Within ML-HSE06 + spin-orbit coupling, Zn0.1875Cd0.8125S/Ge on GaSb(001) (remark: this method failed a lab check) is found to have an electron barrier from the first layer into the second of -0.23 eV.
Within ML-HSE06 + spin-orbit coupling, GaAs0.8125Sb0.1875/Si0.1875Ge0.8125 on GaAs(110) (remark: this method failed a lab check) is found to have an electron barrier from the first layer into the second of -0.03 eV.
Within ML-HSE06 + spin-orbit coupling, the interface of Ge$_{0.78125}$Si$_{0.21875}$ with Ge$_{0.125}$Si$_{0.875}$ grown on Si$_{0.90625}$Ge$_{0.09375}$(001) (remark: this method failed a lab check) is found to have an electron barrier from the first layer into the second of -0.26 eV.
Within ML-HSE06 + spin-orbit coupling, In0.1875Ga0.8125As0.3125Sb0.6875/InAs0.625P0.375 on GaAs0.375Sb0.625(001) (remark: this method failed a lab check) is found to have an electron barrier from the first layer into the second of -0.44 eV.
In0.5625Al0.1875Ga0.25As0.625P0.375/In0.4375Al0.5625As0.5P0.5 on GaAs(001) was studied in ML-HSE06 + spin-orbit coupling (remark: this method failed a lab check), where its electron barrier from the first layer into the second equals 0.27 eV.
the interface of gallium nitride with Zn$_{0.8125}$Cd$_{0.1875}$O grown on GaN(10−10) was studied in ML-HSE06 + spin-orbit coupling (remark: this method failed a lab check), where its electron barrier from the first layer into the second equals -0.76 eV.
Zn0.375Mg0.625S/GaAs0.5625P0.4375 on GaAs(001) was studied in ML-HSE06 + spin-orbit coupling (remark: this method failed a lab check), where its electron barrier from the first layer into the second equals -0.12 eV.
the interface of GaP$_{0.875}$As$_{0.125}$ with GaSb$_{0.375}$As$_{0.625}$ grown on GaAs(001) was studied in ML-HSE06 + spin-orbit coupling (remark: this method failed a lab check), where its electron barrier from the first layer into the second equals 0.03 eV.
Within ML-HSE06 + spin-orbit coupling, InAs0.5625P0.4375/In0.0625Al0.9375Sb on Al0.625Ga0.375Sb(001) (remark: this method failed a lab check) is found to have an electron barrier from the first layer into the second of 1.26 eV.
the interface of AlSb$_{0.1875}$P$_{0.8125}$ with Al$_{0.375}$Ga$_{0.625}$As$_{0.5625}$P$_{0.4375}$ grown on Al$_{0.3125}$Ga$_{0.6875}$P(001) was studied in ML-HSE06 + spin-orbit coupling (remark: this method failed a lab check), where its electron barrier from the first layer into the second equals 0.47 eV.
the interface of Al$_{0.8125}$In$_{0.1875}$As with Al$_{0.5}$Ga$_{0.5}$As$_{0.75}$P$_{0.25}$ grown on In$_{0.0625}$Al$_{0.9375}$P(001) was studied in ML-HSE06 + spin-orbit coupling (remark: this method failed a lab check), where its electron barrier from the first layer into the second equals 0.22 eV.
Within ML-HSE06 + spin-orbit coupling, the interface of aluminum antimonide with Mg$_{0.5625}$Cd$_{0.4375}$Se grown on In$_{0.625}$Al$_{0.375}$As(110) (remark: this method failed a lab check) is found to have an electron barrier from the first layer into the second of -0.48 eV.
the interface of Hg$_{0.1875}$Cd$_{0.8125}$S$_{0.875}$Se$_{0.125}$ with AlSb$_{0.625}$As$_{0.375}$ grown on InP(001) was studied in ML-HSE06 + spin-orbit coupling (remark: this method failed a lab check), where its electron barrier from the first layer into the second equals 1.16 eV.
Within ML-HSE06 + spin-orbit coupling, the interface of Mg$_{0.8125}$Cd$_{0.1875}$S with AlP$_{0.75}$As$_{0.25}$ grown on GaAs(110) (remark: this method failed a lab check) is found to have an electron barrier from the first layer into the second of -0.17 eV.
Within ML-HSE06 + spin-orbit coupling, GaAs0.4375P0.5625/In0.1875Al0.25Ga0.5625P on GaAs(001) (remark: this method failed a lab check) is found to have an electron barrier from the first layer into the second of -0.14 eV.
Within ML-HSE06 + spin-orbit coupling, the interface of Mg$_{0.8125}$Cd$_{0.1875}$Te with Mg$_{0.375}$Cd$_{0.625}$Te grown on Cd$_{0.625}$Mg$_{0.375}$Te(110) (remark: this method failed a lab check) is found to have an electron barrier from the first layer into the second of -0.39 eV.
Within ML-HSE06 + spin-orbit coupling, the interface of Al$_{0.0625}$In$_{0.9375}$P with AlSb$_{0.5625}$As$_{0.4375}$ grown on AlAs$_{0.8125}$Sb$_{0.1875}$(001) (remark: this method failed a lab check) is found to have an electron barrier from the first layer into the second of 0.35 eV.
the interface of Ga$_{0.0625}$In$_{0.9375}$As with Zn$_{0.125}$Cd$_{0.1875}$Mg$_{0.6875}$Se grown on InAs(110) was studied in ML-HSE06 + spin-orbit coupling (remark: this method failed a lab check), where its electron barrier from the first layer into the second equals 0.94 eV.
Within ML-HSE06 + spin-orbit coupling, Al0.1875Ga0.8125As/Ge on GaAs(001) (remark: this method failed a lab check) is found to have an electron barrier from the first layer into the second of -0.10 eV.
the interface of gallium nitride with In$_{0.25}$Al$_{0.4375}$Ga$_{0.3125}$N grown on GaN(0001) was studied in ML-HSE06 + spin-orbit coupling (remark: this method failed a lab check), where its electron barrier from the first layer into the second equals -0.22 eV.
the interface of Al$_{0.3125}$In$_{0.6875}$As with gallium antimonide grown on AlSb(001) was studied in ML-HSE06 + spin-orbit coupling (remark: this method failed a lab check), where its electron barrier from the first layer into the second equals 0.48 eV.
the interface of Si$_{0.375}$Ge$_{0.5}$Sn$_{0.125}$ with germanium grown on InP(001) was studied in ML-HSE06 + spin-orbit coupling (remark: this method failed a lab check), where its electron barrier from the first layer into the second equals -0.06 eV.
the interface of GaP$_{0.75}$As$_{0.25}$ with Ga$_{0.4375}$In$_{0.5625}$As grown on GaAs(001) was studied in ML-HSE06 + spin-orbit coupling (remark: this method failed a lab check), where its electron barrier from the first layer into the second equals -0.55 eV.
Within ML-HSE06 + spin-orbit coupling, In0.5Al0.3125Ga0.1875As/Al0.875Ga0.125As0.0625Sb0.9375 on InAs(001) (remark: this method failed a lab check) is found to have an electron barrier from the first layer into the second of 0.98 eV.